Machine-learning estimates, not calculations

| Formula | Theory | Remark | Result |
|---|---|---|---|
| PtSe2(0001) (P-3m1)/CuBr(110) (F-43m) interface | estimated r²SCAN+rVV10 | this method failed a lab check: work of separation | ideal work of separation (W_sep) 0.23 J/m^2 |
| Ni3P(110) (I-4)/TiRe(110) (Pm-3m) interface | estimated r²SCAN+rVV10 | - | ideal work of separation (W_sep) 4.32 J/m^2 |
| Pb(110) (Fm-3m)/Co(10-11) (P63/mmc) interface | estimated r²SCAN+rVV10 | - | ideal work of separation (W_sep) 2.29 J/m^2 |
| Cmcm CrB(010) on P4/mbm V3B2(100) | estimated r²SCAN+rVV10 | - | ideal work of separation (W_sep) 6.46 J/m^2 |
| LaNbO4(22-1) (C2/c)/Cu2CdSiSe4(010) (Pmn21) interface | estimated r²SCAN+rVV10 | - | ideal work of separation (W_sep) 0.68 J/m^2 |
| WC(10-10) (P-6m2)/SiGe(110) (F-43m) interface | estimated r²SCAN+rVV10 | this method failed a lab check: work of separation | ideal work of separation (W_sep) 2.89 J/m^2 |
| P6222 NbSi2(10-11) on Pnma ZrGe(001) | estimated r²SCAN+rVV10 | - | ideal work of separation (W_sep) 2.68 J/m^2 |
| YB6(110) (Pm-3m)/Co2FeAl(110) (Fm-3m) interface | estimated r²SCAN+rVV10 | - | ideal work of separation (W_sep) 3.69 J/m^2 |
| Au(100) (Fm-3m)/SrSn(111) (Cmcm) interface | estimated r²SCAN+rVV10 | - | ideal work of separation (W_sep) 1.94 J/m^2 |
| La2Pd2O5(100) (P42/m)/MgF2(101) (P42/mnm) interface | estimated r²SCAN+rVV10 | - | ideal work of separation (W_sep) 0.85 J/m^2 |
| BeS(110) (F-43m)/Bi2Sn2O7(110) (Fd-3m) interface | estimated r²SCAN+rVV10 | - | ideal work of separation (W_sep) 0.64 J/m^2 |
| Pt2Ge3(201) (Pnma)/MnPd(110) (P4/mmm) interface | estimated r²SCAN+rVV10 | - | ideal work of separation (W_sep) 2.75 J/m^2 |
| Pm-3m YbIn(111) on R3m ZrCl2(0001) | estimated r²SCAN+rVV10 | this method failed a lab check: work of separation | ideal work of separation (W_sep) 0.42 J/m^2 |
| SrMg(110) (Pm-3m)/Au(100) (Fm-3m) interface | estimated r²SCAN+rVV10 | - | ideal work of separation (W_sep) 2.62 J/m^2 |
| Y5Si3(0001) (P63/mcm)/CdSe(111)A (F-43m) interface | estimated r²SCAN+rVV10 | this method failed a lab check: work of separation | ideal work of separation (W_sep) 2.24 J/m^2 |
| HfW2(110) (Fd-3m)/MoO2(100) (P42/mnm) interface | estimated r²SCAN+rVV10 | - | ideal work of separation (W_sep) 3.54 J/m^2 |
| HfRu(110) (Pm-3m)/ZnSnP2(110) (I-42d) interface | estimated r²SCAN+rVV10 | this method failed a lab check: work of separation | ideal work of separation (W_sep) 2.82 J/m^2 |
| Pm-3m ZrRh3(111) on Fm-3m Pd(111) | estimated r²SCAN+rVV10 | - | ideal work of separation (W_sep) 4.63 J/m^2 |
| P6/mmm SrPd5(11-21) on I-42m V3S(101) | estimated r²SCAN+rVV10 | - | ideal work of separation (W_sep) 3.71 J/m^2 |
| ZrW2(111) (Fd-3m)/Rb2P3(001) (Fmmm) interface | estimated r²SCAN+rVV10 | this method failed a lab check: work of separation | ideal work of separation (W_sep) 0.71 J/m^2 |
| P-6m2 MoC(10-10) on Pbam Pb3O4(100) | estimated r²SCAN+rVV10 | this method failed a lab check: work of separation | ideal work of separation (W_sep) 1.54 J/m^2 |
| Im-3m V(110) on Pmn21 Cu2ZnSiS4(010) | estimated r²SCAN+rVV10 | this method failed a lab check: work of separation | ideal work of separation (W_sep) 2 J/m^2 |
| MgBe2N2(10-11) (P-3m1)/Te3SeO8(001) (P-1) interface | estimated r²SCAN+rVV10 | - | ideal work of separation (W_sep) 0.74 J/m^2 |
| film of Co(0001) on monazite-type LaPO4(001) | estimated r²SCAN+rVV10 | this method failed a lab check: a work of adhesion's change between two substrates | separation work 0.83 J/m^2 |